# Properties predicted by machine learning for known or invented materials

At the ML-HSE06 level, the V_O defect in orthorhombic BaSi2O2N2 (space group Pbcn) (remark: further charges may be stable) shows a (+/0) thermodynamic transition level above the valence band edge of 2.5 eV.
According to ML-r²SCAN, CdSr3S4 (space group P-43m) has a predicted E_gap of 2.7 eV.